Estimated by a model fitted to DFT

## gallium(III) nitride, complex of S substituting for N and the vanadium interstitial
surrogate HSE06 results
binding energy (positive if they attract) (S_N(+1) + vanadium_i(+1) → S_N–vanadium_i(+2)): -0.5 eV

## hafnium dioxide (space group Pca2₁), La–Te defect pair (La_Hf–Te_O)
ML-HSE06 results
binding energy (positive if they attract) (between neutral defects): 1.69 eV

## cubic diamond (carbon), vacancy–Na defect pair (Vac_C–Naᵢ)
ML-estimated HSE06 results
binding energy (positive if they attract) (v_C(-2) + Na_i(+1) → v_C–Na_i(-1)): 6.62 eV

## ZrSiO4 (space group I41/amd), S on O's site next to interstitial Fe
ML-estimated HSE06 results
binding energy (positive if they attract) (between neutral defects): 0.32 eV

## indium gallium zinc oxide (space group P2/m), Si–Mn defect pair (Si_O–Mnᵢ), alloy in an ordered configuration
ML-predicted HSE06 results
binding energy (positive if they attract) (Si_O(0) + Mn_i(+1) → Si_O–Mn_i(+1)): 2.05 eV

## α-aluminium oxide, Li–Na defect pair (Li_Al–Naᵢ)
ML-HSE06 results
binding energy (positive if they attract) (Li_Al(-2) + Na_i(+1) → Li_Al–Na_i(-1)): 1.48 eV

## β-trisilicon tetranitride (space group P6₃/m), S–Se defect pair (S_N–Se_N)
ML-estimated HSE06 results
binding energy (positive if they attract) (between neutral defects): 1.38 eV

## monoclinic zirconium oxide (space group P2₁/c), Ta–Li defect pair (Ta_Zr–Liᵢ)
estimated HSE06 results
remark: shallow levels aren't counted
transition level above valence band (0/-1): 5.12 eV

## 4H-carborundum, complex of B substituting for C and the vanadium interstitial
estimated HSE06 results
remark: shallow levels aren't counted
transition level above valence band (0/-1): 3.07 eV

## sinoite (disilicon dinitride oxide), Ca–vacancy defect pair (Ca_Si–Vac_Si)
estimated HSE06 results
remark: shallow levels aren't counted
transition level above valence band (-2/-4): 3.92 eV

## zinc-blende boron nitride, interstitial Nb diffusion, +2 charge state
ML-predicted r2SCAN results
migration barrier: 2.13 eV

## monoclinic gallia, As–O defect pair (As_O–Oᵢ)
ML-predicted HSE06 results
remark: shallow levels aren't counted
transition level above valence band (+3/+1): 2.02 eV